ML estimates for possibly hypothetical materials (not calculations).

[ML-r²SCAN] BaGdOs3Ge3 (space group P4/nmm): elastic modulus (E) = 114 GPa